| compound | space group | method | ΔEf [eV atom⁻¹] |
|---|---|---|---|
| Cr2FeB2O2F10 | P-1 | ML-r2SCAN+U | -2.9 |
| Cu9Ga6Si2Te14 | P-42m, #111 | ML-r2SCAN+rVV10 | -0.2 |
| DyMn2 | Cmcm | ML-r2SCAN | -0.1 |
| SrLiCl3 | R3c, #161 | ML-r2SCAN | -2.5 |